# Predictions of a model fitted to DFT for possibly hypothetical materials (not calculations)

Zn2Ti3O8 in R-3m was studied in ML-r2SCAN meta-GGA, where its heat of formation equals -2.75 eV atom⁻¹.
Within ML-r2SCAN meta-GGA, Si3BN5 in P-6 is found to have a conduction-band effective mass of 0.66 m0.
Within ML-HSE06 hybrid DFT, amorphous S41Si9Se50 (remark: a learned potential made the glass) is found to have a predicted bandgap energy with band tails omitted of 2.68 eV.
amorphous Ge59Si8Se33 was studied in ML-r2SCAN+rVV10 (remark: a learned potential made the glass), where its mass density (ρ) equals 4.72 g/cm^3.
Within ML-r2SCAN meta-GGA, a film of MoNi on amorphous SiO2 (remark: a learned potential made the glass; this method failed a lab check) is found to have an effective work function of 4.30 eV.
Sc2Zr3Pb2B8 in Cmcm was studied in ML-r2SCAN meta-GGA, where its plasma frequency ω_p equals 3.49 eV.
Within ML-r2SCAN meta-GGA, Hf4SiSb3Pt20 in Imma is found to have a predicted E_g of 0.00 eV.
Sc10In3N13 in Pnma was studied in ML-r2SCAN meta-GGA, where its K_0 equals 180 GPa.
MoBiAs in Pmn21 was studied in ML-r2SCAN meta-GGA, where its heat of formation equals -0.03 eV atom⁻¹.
Co2Zr3 in R-3m was studied in ML-r2SCAN meta-GGA, where its plasma frequency ω_p equals 3.16 eV.
CaCdGe2As4 in P21/c was studied in ML-r2SCAN meta-GGA, where its high-frequency relative permittivity equals 12.5.
Within ML-r2SCAN meta-GGA, amorphous As41Se20Hf19S20 (remark: a learned potential made the glass) is found to have a static relative permittivity of 15.3.
NiPdPt6 in Pm-3m was studied in ML-r2SCAN meta-GGA, where its modulus of elasticity in shear equals 76 GPa.
Within ML-r2SCAN meta-GGA, K dissolved in Pd at 850 K is found to have an intergranular segregation free energy of -0.91 eV.
Within ML-r2SCAN meta-GGA, a film of crystalline Nb3SrC4 on amorphous SiO2 (remark: a learned potential made the glass; this method failed a lab check) is found to have an effective work function of 3.25 eV.
the AuZn/H-terminated diamond(110) metal-semiconductor junction was studied in ML-r2SCAN with HSE06 band edges (remark: this method failed a lab check), where its Schottky barrier Φ_n equals 4.91 eV.